Estimates, from a fitted model

Columns: ML-estimated atomic volume [Å^3]; ML-estimated total thermal conductivity [W/(m K)]; ML-estimated compression modulus [gigapascals]; ML-estimated Debye temperature [kelvins]; ML-estimated formation energy [eV/atom]
Fe3Si3O10H2 (P-1, #2) | 10.70 2.7 93 520 -2.25
Ag2GeF6 | 13.98 1.1 42.1 203 -2.02
sodium lithium phosphide Na2.1Li0.9P | 20.5 2.6 29.3 415 -0.58
Tl2PPd3 (P321) | 18.20 13 91 160 -0.36
CoLi2BaP2O8 | 11.88 2.4 66 457 -2.66
AlSe (P-6m2) | 24.4 15 29.2 242 -0.98
cobalt chromium bromide CoCrBr6 | 26.8 1.0 16.9 161 -0.79
ErZrGe | 22.3 11 89 289 -0.82
cesium lutetium zinc sulfide CsLuZnS3 | 26.2 1.3 32.0 212 -1.75
Ca3PO3 | 16.25 2.9 77 493 -2.82
Sr3In2B4O12 (Pna21) | 12.19 2.9 101 441 -2.81
SnH5Ge3I3As2 | 24.0 1.5 14.2 154 -0.14
Sb6Rh2S9 (I4_1/a, #88) | 22.3 1.9 43.8 238 -0.40
K2V2H7C2BrO13 | 12.26 1.3 24.0 306 -1.60
Zn0.21Cd0.79Te | 32.2 2.5 42.4 170 -0.52
La3Ga5O12 (Pnma) | 13.08 4.5 140 456 -2.85
Nd10H22MgN4O16Sb4 | 12.92 1.6 50 315 -1.73
Er-Be compound ErBe13 | 9.48 52 120 885 -0.18
praseodymium scandium antimonide PrScSb (I4/mmm, #139) | 27.1 5.4 67 258 -1.03
NaKH2MoO5 | 13.89 1.5 27.7 308 -1.81
lithium manganese vanadium oxide Li4MnV8O24 | 12.35 2.8 53 425 -2.35
HgW3 | 16.71 27 231 295 0.24
In3FeC8O7N5 | 17.38 3.5 27.9 267 -0.60
manganese cobalt germanide Mn2Co3.52Ge0.48 | 12.06 16 151 422 -0.18